ML-r²SCAN gives a (0001)-oriented surface of Ge2N3Ti4 (P-3m1) a surface formation energy of 0.7 J/m^2.
ML-r²SCAN gives the a-SiO2/a-HfO2 interface with Y–P oxide interlayer (cation ratio 75:25) (remark: a learned potential made the glass; this method failed a lab check; the HfO2 is largely crystalline) a Vth shift of -0.34 V.
ML-HSE predicts that a P_Sn center in tin phosphide (Sn3P4) (P-43m) (remark: further charges may be stable) has a trap level Et − Ev (+1/0) of 1.1 eV.
ML-r²SCAN gives amorphous In44Si36Se20 (remark: a learned potential made the glass) a static relative permittivity of 22.
ML-HSE06 with spin–orbit coupling gives an AlAs/In0.4375Al0.5Ga0.0625P heterostructure, coherently strained to (110)-oriented Si0.25Ge0.75 (remark: this method failed a lab check) a conduction band offset of In0.4375Al0.5Ga0.0625P with respect to AlAs of 0.0 eV.
ML-HSE predicts that Pr(HF)(BF4)2F (P21/m) has a high-frequency relative permittivity of 1.9.
ML-HSE predicts that silver thorium vanadium oxide (AgTh2V3O12) (I41/amd) has an estimated energy gap of 3.8 eV.
ML-r2SCAN+rVV10 gives Pb (001) on top of W2C (101) (ζ-Fe2N type) (remark: this method failed a lab check) a reversible work per unit area to separate the interface into two free surfaces of 2.0 J/m^2.